Machine-learning estimates, not calculations

- F-43m AlSb(110)/I-43d Sc4C3(110): ML-estimated r²SCAN+rVV10 interface separation energy 1.72 J/m²
- Fm-3m InTe(100)/Fm-3m GeTe(111): ML-estimated r²SCAN+rVV10 (remark: this method failed a lab check: work of separation) interface separation energy 0.49 J/m²
- interface between Cu3Au(111) and B-terminated aluminium diboride-type MgB2(10−14): ML-estimated r²SCAN+rVV10 (remark: this method has passed no lab check, and failed one on pairs that react) work of interfacial separation per unit area 2.46 J/m²
- interface between Be(0001) and rhenium diboride-type ReB2(10−10): ML-estimated r²SCAN+rVV10 (remark: this method has passed no lab check, and failed one on pairs that react) work of interfacial separation per unit area 4.41 J/m²
- Pm-3m SrTl(110) on P4/mcc NbTe4(100): ML-estimated r²SCAN+rVV10 interface separation energy 1.14 J/m²
- Fd-3m YPt2(110) on F-43m ZnTe(110): ML-estimated r²SCAN+rVV10 (remark: this method failed a lab check: work of separation) interface separation energy 1.25 J/m²
- Fm-3m YH2(111)/P4/nmm BaHCl(001): ML-estimated r²SCAN+rVV10 (remark: this method failed a lab check: work of separation) interface separation energy 0.32 J/m²
- Pm-3m RuAl(111)/Imm2 Cu2GeTe3(101): ML-estimated r²SCAN+rVV10 interface separation energy 3.41 J/m²
- P-31m Ta2N(0001)/P6_3/mmc Lu(0001): ML-estimated r²SCAN+rVV10 interface separation energy 3.94 J/m²
- P6_222 NbSi2(0001)/R-3c Ga2O3(0001): ML-estimated r²SCAN+rVV10 (remark: this method failed a lab check: work of separation) interface separation energy 1.63 J/m²
- P6/mmm VB2(10-12)/I4/mcm Zr2Si(001): ML-estimated r²SCAN+rVV10 interface separation energy 4.37 J/m²
- I4/mcm CuAl2(101)/I4_1/amd Mo2N(101): ML-estimated r²SCAN+rVV10 interface separation energy 4.4 J/m²